Note: every value here is a machine-learned estimate of the named method's result; none was calculated or measured. Some random noise has been added.

The entry for a single N2AlV defect in diamond cubic Si (No. 227) (remark: all defects neutral) records the ML-predicted HSE06 overall binding energy as 6.4 eV.
ML-predicted HSE06 puts the binding energy (neutral pair from neutral constituents, isolated defects minus complex) for interstitial niobium paired with interstitial ruthenium in Si-I at about 1.0 eV.
If ML-predicted HSE06 is used for the Mn<sub>i</sub>–Au<sub>i</sub> complex in Ge, the resulting pair binding energy (energy released on pairing) for neutral defects is 0.9 eV.
For reference, the ML-predicted HSE06 binding energy for neutral defects (energy released on pairing) for the N_i–Pt_i complex in elemental silicon is 2.12 eV.
Applied to the Ru-Na pair (Ru(i)–Na(i)) in zinc-blende SiGe (#216, ordered arrangement of the alloy atoms), ML-predicted HSE06 gives the binding energy Eb (neutral pair from neutral constituents, positive if bound) as 1.1 eV.
If ML-predicted HSE06 is used for a defect pair of an interstitial chromium atom and a substitutional beryllium atom in germanium, the resulting Eb for neutral pair from neutral constituents (> 0 is attractive) is about 2.0 eV.
With ML-predicted HSE06, the interstitial binding energy (relative to the existing neutral cluster and a distant neutral interstitial, positive if bound) for silver at an interstitial site attached to a vacancy whose nearest neighbours include two Zn in diamond-cubic Ge (Fd-3m) is 3.4 eV.
